These calculated values have been blurred a little, so none is exact

- wurtzite gallium(III) nitride (P63mc, hexagonal), substitutional iron impurity at the gallium site paired with a substitutional indium impurity at the gallium site: approximate HSE06 binding energy Eb ((Fe_Ga–In_Ga)⁻ formed from Fe_Ga⁻ + In_Ga⁰, positive if bound) 0.14 eV
- silicon-I, oxygen interstitial paired with an oxygen interstitial: approximate HSE06 binding energy Eb (EF at the VBM, positive if bound) 0.31 eV
- hexagonal lanthanum(III) oxide, substitutional fluorine impurity at the oxygen site paired with a substitutional germanium impurity at the lanthanum site: approximate HSE06 binding energy Eb ((F_O–Ge_La)⁰ formed from F_O⁺ + Ge_La⁻, positive if bound) 0.46 eV
- ordered Hf0.5Zr0.5O2 (Pc, monoclinic), substitutional nitrogen impurity at the oxygen site paired with a substitutional tantalum impurity at the hafnium site, ordered mixed crystal: approximate HSE06 binding energy Eb ((N_O–Ta_Hf)⁰ formed from N_O⁻ + Ta_Hf⁺, positive if bound) 0.51 eV
- wurtzite AlN (P63mc), Hf on Al's site next to a vacancy of Al: approximate HSE06 (remark: v_Al can rearrange into a lower defect) binding energy Eb ((Hf_Al–V_Al)⁻ formed from Hf_Al⁺ + V_Al²⁻, positive if bound) 1.92 eV
- rutile SnO2 (P42/mnm), Zn on Sn's site next to a vacancy of O: approximate HSE06 binding energy Eb (neutral pair from neutral constituents, positive if bound) 4.77 eV
- cubic gallium(III) arsenide, arsenic on the gallium site paired with a substitutional beryllium impurity at the gallium site: approximate HSE06 binding energy Eb ((As_Ga–Be_Ga)⁰ formed from As_Ga⁺ + Be_Ga⁻, positive if bound) 0.41 eV
- monoclinic gallia, substitutional beryllium impurity at the gallium site paired with a substitutional zirconium impurity at the gallium site: approximate HSE06 binding energy Eb (Fermi level at the host's own trapped hole's level, positive if bound) 0 eV
- monoclinic hafnium dioxide (P21/c, monoclinic), substitutional lutetium impurity at the hafnium site paired with a substitutional nitrogen impurity at the oxygen site: approximate HSE06 (remark: the host may rearrange around Lu_Hf–N_O(+3)) binding energy Eb ((Lu_Hf–N_O)³⁺ formed from Lu_Hf⁻ + N_O⁴⁺, positive if bound) 0.8 eV
- 4H-silicon carbide (P63mc, hexagonal), substitutional arsenic impurity at the silicon site paired with a substitutional chlorine impurity at the carbon site: approximate HSE06 binding energy Eb ((As_Si–Cl_C)⁰ formed from As_Si⁺ + Cl_C⁻, positive if bound) 1.14 eV
- α-Al2O3 (R-3c), La on Al's site next to La on Al's site: approximate HSE06 binding energy Eb ((La_Al–La_Al)⁰ formed from La_Al⁰ + La_Al⁰, positive if bound) -0.17 eV
- cubic yttrium(III) oxide (Ia-3, cubic), substitutional germanium impurity at the yttrium site paired with an oxygen vacancy: approximate HSE06 binding energy Eb ((Ge_Y–V_O)⁻ formed from Ge_Y⁻ + V_O⁰, positive if bound) 0.95 eV
- rock-salt magnesia, substitutional boron impurity at the magnesium site paired with a magnesium vacancy: approximate HSE06 binding energy Eb (neutral pair from neutral constituents, positive if bound) 6.43 eV
- InGaZnO4 (IGZO) (P2/m, monoclinic), substitutional magnesium impurity at the zinc site paired with a zinc vacancy, ordered mixed crystal: approximate HSE06 binding energy Eb (EF at midgap, positive if bound) 0.29 eV
- B3 aluminum arsenide, substitutional oxygen impurity at the arsenic site paired with an arsenic vacancy: approximate HSE06 (remark: the host may rearrange around O_As–v_As(+1); O_As–v_As can rearrange into a lower defect) binding energy Eb ((O_As–V_As)⁺ formed from O_As⁺ + V_As⁰, positive if bound) 0.74 eV
- beta-Si3N4 (P63/m), C on Si's site next to a vacancy of N: approximate HSE06 (remark: C_Si–v_N(-3) can rearrange into a lower defect; C_Si–v_N can rearrange into a lower defect) binding energy Eb ((C_Si–V_N)³⁻ formed from C_Si²⁻ + V_N⁻, positive if bound) 1.35 eV
- wurtzite zinc(II) oxide (P63mc, hexagonal), substitutional magnesium impurity at the zinc site paired with a zinc vacancy: approximate HSE06 binding energy Eb ((Mg_Zn–V_Zn)⁰ formed from Mg_Zn⁰ + V_Zn⁰, positive if bound) -0.46 eV
- α-stannous oxide (P4/nmm, tetragonal), substitutional gallium impurity at the tin site paired with a substitutional gallium impurity at the tin site: approximate HSE06 binding energy Eb ((Ga_Sn–Ga_Sn)²⁺ formed from Ga_Sn⁺ + Ga_Sn⁺, positive if bound) 0.49 eV
- cubic boron arsenide (F-43m, cubic), substitutional carbon impurity at the arsenic site paired with a boron vacancy: approximate HSE06 binding energy Eb ((C_As–V_B)⁰ formed from C_As⁻ + V_B⁰ + h⁺, positive if bound) 0.72 eV
- cubic indium(III) phosphide (F-43m, cubic), substitutional carbon impurity at the phosphorus site paired with a substitutional cadmium impurity at the indium site: approximate HSE06 (remark: C_P–Cd_In can rearrange into a lower defect) binding energy Eb (neutral pair from neutral constituents, positive if bound) 0.2 eV
- 2H-tungsten disulphide (P63/mmc, hexagonal), substitutional niobium impurity at the tungsten site paired with a hydrogen interstitial: approximate HSE06 binding energy Eb ((Nb_W–H_i)⁰ formed from Nb_W⁻ + H_i⁺, positive if bound) 0.83 eV
- h-boron nitride, substitutional beryllium impurity at the boron site paired with a boron vacancy: approximate HSE06 (remark: Be_B–v_B(0) can rearrange into a lower defect; Be_B–v_B(0) has rearranged away from the named sites; Be_B–v_B can rearrange into a lower defect; v_B can rearrange into a lower defect) binding energy Eb (EF at the VBM, positive if bound) 2.51 eV
- cubic zinc telluride, substitutional chlorine impurity at the tellurium site paired with a substitutional nitrogen impurity at the tellurium site: approximate HSE06 binding energy Eb (neutral pair from neutral constituents, positive if bound) 2.64 eV
- α-quartz germanium oxide (P3121, trigonal), substitutional aluminum impurity at the germanium site paired with a substitutional fluorine impurity at the oxygen site: approximate HSE06 (remark: Al_Ge–F_O(-2) is lower with its parts further apart) binding energy Eb ((Al_Ge–F_O)²⁻ formed from Al_Ge⁻ + F_O⁻, positive if bound) -0.7 eV